ML estimates for materials that may not exist

ML-HSE06 gives BeGeO3 (space group Cmcm) an estimated energy band gap of 4.6 eV.
ML-r2SCAN predicts that the a-Al2O3/AuY interface (remark: a learned potential made the glass; this method failed a lab check) has an effective work function (EWF) of 3.5 eV.
ML-HSE06 with spin–orbit coupling predicts that In0.375Ga0.625As/Zn0.8125Mg0.1875S0.1875Se0.8125 on GaAs(001) (remark: this method failed a lab check) has a conduction-band edge of Zn0.8125Mg0.1875S0.1875Se0.8125 above that of In0.375Ga0.625As of 0.5 eV.
ML-RPBE gives the Au3PdAg3CuTi4(110) surface (space group P1) a ΔE_OH* (RPBE) of -1.5 eV.
ML-r2SCAN+rVV10 with HSE06 band edges gives the cubic ScPd3(110)/monoclinic La2Si2O7(011) interface (remark: this method failed a lab check) an n-type SBH of 2.8 eV.
ML-r2SCAN predicts that the a-ZrO2/Zn3Y interface (remark: a learned potential made the glass) has a work of separation with slabs frozen at the interface geometry of 2.6 J m⁻².
ML-r2SCAN with HSE06 band edges gives a film of VPt3 on InGaAs2(110) (remark: this method failed a lab check) an n-type SBH of -0.1 eV.
ML-r2SCAN with HSE06's shift gives a-Al–Lu–O (34 at.% Al, 6 at.% Lu and 60 at.% O) (remark: a learned potential made the glass; this method failed a lab check) an estimated band gap energy by the Tauc method of 5.7 eV.
ML-r2SCAN gives the (100) surface of Nb2Co2Pt (space group P4/mbm) a work function of 4.3 eV.
ML-r2SCAN predicts that HfTa3P3Al5 (space group Cm) has an elastic shear modulus of 88 GPa.
ML-r2SCAN gives NaSrHf6As9 (space group P312) a formation energy of -1.1 eV/atom.
ML-HSE06 with spin–orbit coupling gives a GaN/In0.3125Al0.25Ga0.4375N heterostructure on ZnO(0001) (remark: this method failed a lab check) a valence-band edge of GaN above that of In0.3125Al0.25Ga0.4375N of -0.1 eV.